Learned estimates of DFT results (not calculations):

ML-DFT-r2SCAN run on (121) CdGa2SnN4 surface (I-4) finished: surface energy σ = 1.86 J/m2
ML-r²SCAN with HSE06 band edges run on VPd2/AlGaAs2(001) (remark: this method failed a lab check) finished: Schottky barrier height for electrons = 0.96 eV
ML-DFT-r2SCAN run on Ta2Fe12Ge9Mo (I4/mcm) finished: estimated band gap = 0.00 eV
ML-RPBE run on Zr3Ge5 (Fdd2), (100) surface finished: O adsorption energy (RPBE) = -1.07 eV